Surrogate-model predictions

Task: estimate the ML-r2SCAN+rVV10 result for P-62m TaN(10-10) on Fm-3m CoSi2(110).
Answer: interfacial work of separation 3.66 J/m²

Task: estimate the ML-r2SCAN+rVV10 result for Pd₄S(001) on Ni(111).
Answer: interfacial work of separation 3.34 J/m²

Q: What does ML-r2SCAN+rVV10 give for PdSb₂(110) on MoB(001)?
A: The interfacial work of separation is 2.43 J/m².

Task: estimate the ML-r2SCAN+rVV10 result for C2/m TaTe2(20-1) on R-3c NdAlO3(0001) (remark: this method failed a lab check: work of separation).
Answer: interfacial work of separation 0.44 J/m²

Task: estimate the ML-r2SCAN+rVV10 result for P-3m1 Ag2BaS2(10-11) on P63/mmc SrAgP(10-10).
Answer: interfacial work of separation 0.88 J/m²

Task: estimate the ML-r2SCAN+rVV10 result for MgPd(111) on CsAgO(110) (remark: this method failed a lab check: work of separation).
Answer: interfacial work of separation 1.02 J/m²

Q: What does ML-r2SCAN+rVV10 give for ZnPtF₆(011̄2) on Nb₂O₅(100)?
A: The interfacial work of separation is 0.72 J/m².

Q: What does ML-r2SCAN+rVV10 give for TiAl(101) on MoSe₂(0001) (remark: this method failed a lab check: work of separation)?
A: The interfacial work of separation is 0.98 J/m².